ML estimates for known or invented materials

Crystal, Symmetry, Theory, Static k value
Cd3Se2S, R3c, ML-r2SCANh, 9.3
CsK3Fe4Si4O16, "P2_1, monoclinic", "ML-r2SCAN+U, with HSE06's ε∞", 7.1
InB15As8P8, "C2, monoclinic", ML-r2SCAN and r2SCAN+rVV10, 10.3
Sr4Si2Te2WAu2, "Cm, monoclinic", ML-r2SCAN and r2SCAN+rVV10, 17.1
Sr4Be4Ge19, F-43m, ML-DFT-r2SCAN, 26.5
Ga2GeSe, "I-42d, tetragonal", ML-DFT-r2SCAN, 15.9
cadmium germanium phosphide, "I-42d, tetragonal", ML-r2SCAN and r2SCAN+rVV10, 13.0
Sr2SnH17C18O5, Pc, ML-DFT-r2SCAN, 5.82
CsMgPuS3, "Cmcm, orthorhombic", ML-r2SCAN and r2SCAN+rVV10, 10.3
Ni2Np7O16, "I4_1/amd, tetragonal", ML-r2SCAN+U and HSE06, 19.7
PAuOF6, "Ibam, orthorhombic", ML-DFT-r2SCAN, 4.21
MnP2O7, "P-1, triclinic", ML-r2SCAN+U and HSE06, 8.2
SnAt6PbAu2Br6, "P1, triclinic", ML-r2SCAN+rVV10 and HSE06, 12.4
Ba7Sn(ScO3)6, R-3, ML-DFT-r2SCAN, 22.9
SrMg2S3, Immm, ML-DFT-r2SCAN, 16.3
BiAmV2O8, "I-4m2, tetragonal", ML-r2SCAN+U and HSE06, 23.4
FrYS2, R-3m, ML-r2SCAN and r2SCAN+rVV10, 12.0
GeSb4Te6S, "P-3m1, trigonal", ML-r2SCAN and r2SCAN+rVV10, 204
Rb3Si(NO3)F6, "P6_3/mmc, hexagonal", ML-DFT-r2SCAN, 5.20
C18H24N4O8S2, "P-1, triclinic", ML-DFT-r2SCAN, 4.14
Cs6TiS4, "P6_3mc, hexagonal", ML-r2SCAN and r2SCAN+rVV10, 8.3
AgCdSbSe4, I-4, ML-r2SCAN and r2SCAN+rVV10, 11.4
CuAl5S8 thiospinel, -, ML-DFT-r2SCAN, 10.4
Nd2CaGa2O7, "P-42_1m, tetragonal", ML-DFT-r2SCAN, 15.1
La24HfTi11O60, "Pm, monoclinic", "ML-r2SCAN+U, with HSE06's ε∞", 24.3
Pb2(C2O4)Br2, "C2/m, monoclinic", ML-DFT-r2SCAN, 29.8
ordered AlSb0.25P0.75, "C2/m, monoclinic", ML-r2SCAN and r2SCAN+rVV10, 10.6
CaZnFe(PO4)2(O2), "P-1, triclinic", ML-r2SCAN+U and HSE06, 12.0
Ca3Mg3S2O4, I41/amd, ML-DFT-r2SCAN, 16.4
barium disulfide, "C2/c, monoclinic", ML-r2SCAN and r2SCAN+rVV10, 9.0
magnesium selenide, "Fm-3m, cubic", ML-r2SCAN and r2SCAN+rVV10, 16.5
MnGeSe3, "C2/m, monoclinic", ML-r2SCAN and r2SCAN+rVV10, 12.3